ML estimates for possibly hypothetical materials (not first-principles results):

ML-r2SCAN run on AgSn5As4 in I4/mmm, Ag and As on each other's sites, charge: 0 finished: formation energy of a close antisite pair = 0.52 eV